# Estimates from a network trained on simulations for known or invented materials (not simulated directly)

At the ML-r2SCAN with HSE06's shift level, 46.3HfO₂–29.4TiO₂–13Y₂O₃–11.3SiO₂ glass (mol%) (remark: a learned potential made the glass; this method failed a lab check) shows a predicted Tauc gap of 4.43 eV.
At the ML-r2SCAN with HSE06's shift level, 53.8HfO₂–17Al₂O₃–19.9ZrO₂–9.4SiO₂ glass (mol%) (remark: a learned potential made the glass; this method failed a lab check) shows a predicted Tauc gap of 5.50 eV.
According to ML-r2SCAN with HSE06's shift, Ge₃₇Se₃₈Te₂₅ glass (remark: a learned potential made the glass; this method failed a lab check) has a predicted Tauc gap of 0.85 eV.
At the ML-r2SCAN with HSE06's shift level, amorphous Si60P22B18 oxide (remark: a learned potential made the glass; this method failed a lab check) shows a predicted Tauc gap of 7.86 eV.
According to ML-r2SCAN with HSE06's shift, amorphous Si36B33Mg31 oxynitride with 49% N (remark: a learned potential made the glass; this method failed a lab check) has a predicted Tauc gap of 5.04 eV.
At the ML-r2SCAN with HSE06's shift level, 71SnO₂–23SiO₂–6ZrO₂ glass (mol%) (remark: a learned potential made the glass; this method failed a lab check) shows a predicted Tauc gap of 2.95 eV.
At the ML-r2SCAN with HSE06's shift level, amorphous Ta62Si32B6 oxide (remark: a learned potential made the glass; this method failed a lab check) shows a predicted Tauc gap of 4.94 eV.
At the ML-r2SCAN with HSE06's shift level, 63TeO₂–37GeO₂ glass (mol%) (remark: a learned potential made the glass; this method failed a lab check) shows a predicted Tauc gap of 3.81 eV.
At the ML-r2SCAN with HSE06's shift level, amorphous Al76Y17Co7 oxynitride with 39% N (remark: a learned potential made the glass; this method failed a lab check) shows a predicted Tauc gap of 3.89 eV.
According to ML-r2SCAN with HSE06's shift, 54SiO₂–46TiO₂ glass (mol%) (remark: a learned potential made the glass; this method failed a lab check) has a predicted Tauc gap of 4.57 eV.
At the ML-r2SCAN with HSE06's shift level, 59ZnO–31GeO₂–10WO₃ glass (mol%) (remark: a learned potential made the glass; this method failed a lab check) shows a predicted Tauc gap of 3.66 eV.
According to ML-r2SCAN with HSE06's shift, amorphous Ga20Sn9Se34S37 (remark: a learned potential made the glass; this method failed a lab check) has a predicted Tauc gap of 1.31 eV.
At the ML-r2SCAN with HSE06's shift level, 30.2B₂O₃–28.6Y₂O₃–41.3SiO₂ glass (mol%) (remark: a learned potential made the glass; this method failed a lab check) shows a predicted Tauc gap of 6.53 eV.
According to ML-r2SCAN with HSE06's shift, 56Nb₂O₅–39La₂O₃–5B₂O₃ glass (mol%) (remark: a learned potential made the glass; this method failed a lab check) has a predicted Tauc gap of 4.53 eV.
At the ML-r2SCAN with HSE06's shift level, Si₀.₇₁Sn₀.₂₉O₀.₃₉₆N₁.₀₇ glass (remark: a learned potential made the glass; this method failed a lab check) shows a predicted Tauc gap of 3.35 eV.
According to ML-r2SCAN with HSE06's shift, In₃₅Te₃₈Sn₂₇ glass (remark: a learned potential made the glass; this method failed a lab check) has a predicted Tauc gap of 0.32 eV.
According to ML-r2SCAN with HSE06's shift, amorphous Al69Ni31 oxide (remark: a learned potential made the glass; this method failed a lab check) has a predicted Tauc gap of 4.55 eV.
At the ML-r2SCAN with HSE06's shift level, 78SiO₂–22MgO glass (mol%) (remark: a learned potential made the glass; this method failed a lab check) shows a predicted Tauc gap of 6.58 eV.
According to ML-r2SCAN with HSE06's shift, 59.6ZrO₂–17Ta₂O₅–23.4TiO₂ glass (mol%) (remark: a learned potential made the glass; this method failed a lab check) has a predicted Tauc gap of 4.45 eV.
At the ML-r2SCAN with HSE06's shift level, Ca₄₈Sb₁₉Te₃₃ glass (remark: a learned potential made the glass; this method failed a lab check) shows a predicted Tauc gap of 1.75 eV.
According to ML-r2SCAN with HSE06's shift, B₀.₅Ca₀.₃₁Al₀.₁₉O₁.₂₀₉N₀.₀₉₁ glass (remark: a learned potential made the glass; this method failed a lab check) has a predicted Tauc gap of 6.01 eV.
According to ML-r2SCAN with HSE06's shift, 75SiO₂–14.4Li₂O–10.6La₂O₃ glass (mol%) (remark: a learned potential made the glass; this method failed a lab check) has a predicted Tauc gap of 6.59 eV.
According to ML-r2SCAN with HSE06's shift, amorphous Si64B16Zr12Mg8 oxynitride with 27% N (remark: a learned potential made the glass; this method failed a lab check) has a predicted Tauc gap of 4.40 eV.
At the ML-r2SCAN with HSE06's shift level, amorphous Sb27Ge19Sn54 (remark: a learned potential made the glass; this method failed a lab check) shows a predicted Tauc gap of 0.27 eV.